| Compound | Symmetry | System | Theory | Migration energy barrier [eV] |
|---|---|---|---|---|
| orthorhombic LaO3 | Cmcm | La vacancy migration, path: the easiest | ML-r2SCAN+rVV10 on a learned potential's paths | 1.91 |
| tetragonal TaRh4In3 | P4/mmm | Rh vacancy migration, path: the easiest | ML-r2SCAN on a learned potential's paths | 2.00 |
| hexagonal Ca4OCl6 | P63mc | Cl vacancy migration, ion charge: -1, path: the easiest | ML-r2SCAN+rVV10 on a learned potential's paths | 0.40 |
| tetragonal Ba2Al2Se5 | I-42m | Se vacancy migration, ion charge: 2, path: the easiest | ML-HSE06 on a learned potential's paths | 0.68 |
| Cu8Ge7PbO24 | P21/c | Cu migration by the vacancy mechanism, charge: 2, path: the easiest | ML-HSE06 on a learned potential's paths | 1.77 |
| orthorhombic Ba9Y20Hg3Te4 | Cmce | Te vacancy migration, path: the easiest | ML-r2SCAN on a learned potential's paths | 2.18 |
| orthorhombic tin(II) telluride | Pnma | Te vacancy migration, ion charge: -2, path: the easiest | ML-HSE06 on a learned potential's paths | 0.49 |
| SrHf2O5 | Cmcm | Sr migration by the vacancy mechanism, charge: 2, path: the easiest | ML-HSE06 on a learned potential's paths | 1.52 |
| triclinic U3O8(OH)2 | P-1 | H vacancy migration, ion charge: 1, path: the easiest | ML-r2SCAN on a learned potential's paths | 1.24 |
| Eu2Zn2Ga3H6 | P-4 | H migration by the vacancy mechanism, path: the easiest | ML-r2SCAN on a learned potential's paths | 0.60 |
| cubic IrSbS | P213 | S hopping between interstitial positions, path: the easiest | ML-HSE06 on a learned potential's paths | 1.16 |
| tetragonal Co4AgBiPd2Se9 | I-4 | Se vacancy migration, path: the easiest | ML-r2SCAN on a learned potential's paths | 1.01 |
| hexagonal K3LaGe2O7 | P63/mmc | La hopping between interstitial positions, ion charge: 2, path: the easiest | ML-HSE06 on a learned potential's paths | 1.03 |
| cubic ordered SrZr0.5Ti0.5O3 | Fm-3m | O vacancy migration, ion charge: -2, path: the easiest | ML-HSE06 on a learned potential's paths | 0.54 |
| tetragonal GaScP2 | P-4m2 | Sc hopping between interstitial positions, ion charge: 3, path: the easiest | ML-r2SCAN on a learned potential's paths | 0.94 |
| cubic ordered InSb0.875P0.125 | F-43m | In vacancy migration, ion charge: 3, path: the easiest | ML-r2SCAN+rVV10 on a learned potential's paths | 1.47 |